However they are worded, all statements below give machine-learned estimates of the named method's results, not calculations or measurements. Some random noise has been added.

With exchange and correlation described by ML-predicted HSE06, the pairing energy for neutral defects (> 0 is attractive) for the (As$_\text{N}$–Nb$_\text{Al}$) defect complex in AlN (aluminum nitride) is 0.1 eV.
Applied to the (O_{i}–Ni_{i}) defect complex in germanium (Ge), ML-predicted HSE06 gives the binding energy of the complex (neutral defects, positive means attraction) as about 0.51 eV.
Question: For Au on C's site next to Sc on C's site in C (Fd-3m), what is the binding energy (positive if they attract) (between neutral defects) in ML-predicted HSE06? Answer: 3.5 eV.
Note on a single Cl interstitial at the interface between ScSn2 and Si(110) (remark: an idealized interface): interfacial segregation energy (energy at the preferred interface site, taking the semiconductor interior as zero) with ML-predicted r2SCAN is -4.4 eV.
Going by ML-predicted HSE06, the binding energy (energy cost of separating the pair) for neutral defects for the Hf-Se pair (Hf_i–Se_Si) in diamond cubic Si (Fd-3m) should be 0.8 eV.
Going by ML-predicted HSE06, the pairing energy for neutral pair from neutral constituents (> 0 is attractive) for Fe on Ge's site next to Nb on Si's site in zinc-blende SiGe (F-43m, an ordered alloy) should be 2.56 eV.
What does ML-predicted HSE06 give for the trapping energy (energy released when the neutral cluster binds one more neutral interstitial) of the complex formed when one Ni atom in an interstitial position joins a single Sn2V defect in diamond cubic Si (Fd-3m, #227)? 2.75 eV.
ML-predicted r2SCAN | C on the Si sublattice located at the Si(001)/TiPt3 boundary (remark: an idealized interface) | segregation energy (final minus initial energy as the dopant leaves the semiconductor interior for the best interface site) | about -0.4 eV
The predicted segregation energy (best interface site versus semiconductor bulk, negative values favour pile-up) for B at an interstitial site at the interface that Si(111) forms with Nb3Ge (remark: an idealized interface), using ML-predicted r2SCAN, is -3.6 eV.
The binding energy (positive if they attract) (between neutral defects) for an interstitial zirconium atom complexed with a substitutional rhenium impurity in diamond cubic Si (Fd-3m, no. 227), according to ML-predicted HSE06, is 2.0 eV.
With the ML-predicted r2SCAN functional, the work of separation (relaxed, with the impurity staying on whichever surface gives the lower energy) for a layer of Cu(111) on a substrate of Ru-terminated RuSi(111) with 2.0e14 atoms/cm² of Ti sandwiched between them (remark: not checked against measurements) works out to 2.7 J m⁻².
Note that the ML-predicted HSE06 binding energy (positive if they attract) (between neutral defects) for a pair made of phosphorus incorporated on the germanium sublattice and barium incorporated on the silicon sublattice in zinc-blende SiGe (an ordered alloy) is 2.2 eV.
